Compound	Symmetry	Theory	Estimated SOC-corrected minimum direct gap [eV]
FrAgThS3	No. 63	ML-r2SCAN+rVV10	2.8